# Approximate values from a learned model for materials that may not exist (not first-principles results)

## Ca2 Mg1 O3 (No. 164), Co(Mg)
ML-HSE06 results
remark: further charges may be stable
(0/-) thermodynamic transition level above the valence band edge: 4.1 eV

## interface between MoN and c-BN(001)
ML-r²SCAN results
interfacial energy: -0.9 J/m2

## Y6Ga2CO (P4/mmm), (101) surface
ML-r²SCAN results
workfunction: 3.0 eV

## interface between LaZn and ZnO(000-1)
ML-r²SCAN results
interfacial energy: -3.8 J/m2

## Ca2 H1 K1 O9 Si3 (No. 2), N(O)
ML-DD-RSH-CAM results
remark: further charges may be stable
(0/-) thermodynamic transition level above the valence band edge: 4.6 eV

## Ti(0001)/monolayer SnSe2
ML-r2SCAN+rVV10 results
work of adhesion W_adh for rigid separation: 7.2 J/m2

## Bi2 Ti4 Zn1 (No. 140)
ML-r²SCAN results
G-modulus: 50 GPa

## Mo2 N9 Rb9 W1 (No. 119), (101) facet
ML-r²SCAN results
ionization energy: 2.0 eV

## Ba1 Ir1 Ru1 Si2 (No. 119)
ML-r²SCAN results
G-modulus: 58 GPa

## amorphous Ge38Se48Te14
ML-r2SCAN+rVV10 results
remark: a learned potential made the glass
E-modulus: 21 GPa

## BiLuO3/KNbO3 heterostructure, coherently strained to (001)-oriented SrTiO3
an ML model of a dielectric-dependent hybrid + spin-orbit coupling results
remark: this method failed a lab check
ΔEv (BiLuO3 relative to KNbO3): 1.2 eV

## B9 Lu5 O21 (No. 13)
ML-r2SCAN, over all directions results
effective mass of electrons: 1.5 m₀

## Bi2Te2Se(0001) (R-3m)/BeS(100) (F-43m)
ML-r2SCAN+rVV10 results
remark: this method failed a lab check
work of interfacial separation: 0.3 J/m2

## La1 O4 V1 (No. 141), Si(V), in the growth that favours it most
ML-r2SCAN with HSE06 band edges results
remark: further charges may be stable
formation energy for EF in the middle of the band gap: 0.5 eV

## Ag1 Cu3 Y4 (No. 47)
ML-r²SCAN results
plasma energy: 4.8 eV

## SiGe (Ge fraction 0.34375)/SiGe (Ge fraction 0.3125) heterostructure, coherently strained to (110)-oriented Si
ML-HSE06 + spin-orbit coupling results
remark: this method failed a lab check
ΔEc (Si0.6875Ge0.3125 relative to Si0.65625Ge0.34375): 0.0 eV